Calculated results with some random noise added

α-quartz O$_{2}$Si, carbon–phosphorus complex (C$_{O}$–P$_{Si}$) / approximate hybrid DFT (HSE06) (remark: C_O–P_Si(-1) is lower with its parts further apart) / transition level above valence band (0/-1): 4.71 eV
monoclinic O$_{2}$Zr (P2$_{1}$/c, monoclinic), magnesium–titanium complex (Mg$_{Zr}$–Ti$_{Zr}$) / approximate hybrid DFT (HSE06) (remark: the host may rearrange around Mg_Zr–Ti_Zr(+2); the host may rearrange around Mg_Zr(+1)) / binding energy (positive if they attract) (Mg_Zr(+1) + Ti_Zr(+1) → Mg_Zr–Ti_Zr(+2)): -0.45 eV
molybdenite (MoS$_{2}$) (P6$_{3}$/mmc, hexagonal), chlorine–chlorine complex (Cl$_{S}$–Cl$_{S}$) / approximate hybrid DFT (HSE06) (remark: Cl_S–Cl_S(+2) has its parts in two layers) / transition level above valence band (+2/+1): 0.91 eV
zircon-type O$_{4}$SiZr, interstitial germanium (Ge$_{i}$) diffusion, q=0 / approximate DFT (r2SCAN) / migration barrier (along [0 0 1]): 0.66 eV
wurtzite GaN, V$_{N}$-mediated F$_{N}$ diffusion, q=+3 / approximate hybrid DFT (HSE06) (remark: The guest and the vacancy have formal charges of one sign, so they may repel, and be kept together only by the definition) / migration barrier (within the (0 0 1) plane): 3.47 eV
o-HfO$_{2}$ (Pca2$_{1}$, orthorhombic), zirconium–vacancy complex (Zr$_{Hf}$–V$_{O}$) / approximate hybrid DFT (HSE06) / transition level above valence band (+1/0): 4.31 eV
wurtzite AlN, oxygen–sulfur complex (O$_{N}$–S$_{N}$) / approximate hybrid DFT (HSE06) / binding energy (positive if they attract) (O_N(+1) + S_N(+1) → O_N–S_N(+2)): -0.37 eV
bixbyite O$_{3}$Y$_{2}$, interstitial phosphorus (P$_{i}$) diffusion, q=-1 / approximate hybrid DFT (HSE06) / migration barrier (in all three dimensions): 1.48 eV